# Machine-learning estimates for possibly hypothetical materials (not calculations)

Ru in P63/mmc, dilute Cu solute
functional: ML-DFT (r2SCAN)
solution enthalpy referenced to the pure solute element: 0.90 eV

Sb in R-3m, dilute Sn solute
functional: ML-r2SCAN+rVV10
solution enthalpy referenced to the pure solute element: 0.05 eV

cubic Rh in Fm-3m, dilute Ag impurity
functional: ML-DFT (r2SCAN)
solution enthalpy referenced to the pure solute element: 1.13 eV

Si in I41/amd, dilute Sb solute
functional: ML-DFT (r2SCAN)
solution enthalpy referenced to the pure solute element: 1.15 eV

In in Fm-3m, dilute Al solute
functional: ML-DFT (r2SCAN)
solution enthalpy referenced to the pure solute element: 0.51 eV

rhombohedral Au in R-3m, dilute La impurity
functional: ML-r2SCAN+rVV10
solution enthalpy referenced to the pure solute element: -1.93 eV